Surrogate-model predictions for real and hypothetical materials:

compound; symmetry; method; static dielectric constant κ
rubidium hexafluorogermanate; #123; ML-DFT (r2SCAN); 5.32